# Learned estimates of DFT results for known or invented materials (not simulated directly)

As₂Te₃ (space group I2₁3) by ML-r2SCAN => static dielectric constant ε0 17.2
Sc2MoSi2 (space group Immm), (010) surface by ML-r²SCAN+rVV10 => electron work function 3.99 eV